Machine-learning estimates for possibly hypothetical materials (not calculations).

Calculations on In0.5625Ga0.4375As0.3125P0.6875/InAlAs (In fraction 0.375) on AlP(001) with ML-HSE06 + spin-orbit coupling (remark: this method failed a lab check) yield an electron barrier from the first layer into the second of -0.07 eV.
With ML-r²SCAN, we obtain for a neutral missing nitrogen atom in orthorhombic Mo2PrN4 [Pnma] (N-rich) a defect formation energy of 1.16 eV.
Calculations on GaAsP (P fraction 0.5625)/SiGe (Ge fraction 0.65625) on GaAs(001) with ML-HSE06 + spin-orbit coupling (remark: this method failed a lab check) yield a hole barrier from the first layer into the second of -0.45 eV.
Calculations on melt-quenched amorphous Si0.58C0.22H0.12O0.08 (ρ = 2.500 g/cm³) with ML-r2SCAN+rVV10 (remark: a learned potential made the glass) yield a formation energy of -0.16 eV/atom.
Calculations on tetragonal VLi2F5 [I4/mcm] with ML-HSE06 yield an electronic permittivity of 2.20.
Calculations on a monoclinic NiHf2P(201) slab [P2_1/m] with ML-RPBE yield an adsorption energy of H by RPBE of -0.85 eV.
With ML-r2SCAN+rVV10, we obtain for orthorhombic C3H7S2NaO5 [P2_12_12_1] a mean electron mass of 5.2 m_e.
With ML-r2SCAN+rVV10 with HSE06 band edges, we obtain for a NaBiO3(0001) [R-3]/CaBr2(100) [Pnnm] heterostructure a valence offset (film less substrate) of 1.18 eV.
With ML-r2SCAN on a learned potential's paths, we obtain for fluorine vacancy hopping in orthorhombic yttrium(III) fluoride [Pnma] (ion charge: -1, path: the easiest) a migration barrier of 0.17 eV.
With ML-PBEsol, we obtain for a tetragonal Tl8AlMg4Gd3(104) slab [P4/mmm] a work function of 3.80 eV.
Calculations on In and Y on each other's sites in Y3InN4 [Cm] (charge: 0) with ML-r²SCAN yield an energy to exchange two nearby atoms of -0.01 eV.
Calculations on selenium vacancy hopping in hexagonal zinc monoselenide [P6_3mc] (ion charge: -2, path: the easiest) with ML-HSE06 on a learned potential's paths yield a migration barrier of 1.56 eV.
Calculations on crystalline Co3Cu on an amorphous SiO2 substrate with ML-r²SCAN (remark: a learned potential made the glass) yield a unrelaxed work of separation of 0.66 J/m².
With ML-r2SCAN+rVV10, we obtain for melt-quenched amorphous tantalum calcium oxynitride (Ta0.74Ca0.26O0.269N1.227) (remark: a learned potential made the glass) a formation energy of -1.67 eV/atom.
Calculations on a-Co0.87W0.09Al0.04 with ML-r²SCAN (remark: a learned potential made the glass) yield a formation energy of 0.15 eV/atom.
Calculations on a neutral missing potassium atom in tetragonal OsKRb2O4 [I4/mmm] (K-rich) with ML-r²SCAN yield a defect formation energy of 2.26 eV.
Calculations on V3Ge on AlAs(001) with ML-r²SCAN yield an interface energy of 1.08 J/m².
With ML-PBEsol, we obtain for hexagonal CuZnAl8Y2Ba2 [P-6m2] a shear modulus of 39.6 GPa.
With ML-HSE06 + spin-orbit coupling, we obtain for In0.1875Ga0.8125As0.4375Sb0.5625/Cd0.625Mg0.375Se0.9375Te0.0625 on InP(001) (remark: this method failed a lab check) an electron barrier from the first layer into the second of -0.09 eV.
With ML-r2SCAN+rVV10, we obtain for melt-quenched amorphous Hf0.69Sc0.16Ta0.15O2 (remark: a learned potential made the glass) a formation energy of -3.63 eV/atom.
Calculations on triclinic C28H26Mn2Cl4O10 [P-1] with ML-r2SCAN+rVV10 yield an estimated band gap of 2.78 eV.
Calculations on melt-quenched amorphous Si0.77H0.13Co0.1 (ρ = 1.926 g/cm³) with ML-r2SCAN+rVV10 (remark: a learned potential made the glass) yield a Young's modulus of 83 GPa.
With ML-r²SCAN, we obtain for Au3Ca on an amorphous SiO2 substrate (remark: a learned potential made the glass; this method failed a lab check) an effective work function of 3.40 eV.
Calculations on CoIn2Si2 [C2/m] with ML-HSE06 yield an estimated band gap of 0.00 eV.